| compound | symmetry | functional | result |
|---|---|---|---|
| zinc tetraphosphide | P41212, #92 | ML-DFT (r2SCAN) | highest phonon frequency ω_max 489 cm⁻¹ |
| Na9GdSi4Se12 | C2, #5 | ML-r2SCAN shifted to the HSE06 gap | refractive index for 589 nm light polarised parallel to the c-axis 2.21 |
| KS3 | Aea2 | ML-r2SCAN+rVV10 shifted to the HSE06 gap | α_dir(589 nm) 0.0 per μm |
| NaAlSi2Ge7O20 | I-4, #82 | ML-DFT (r2SCAN) | highest thickness-shear piezoelectric coupling K² 2.5 % |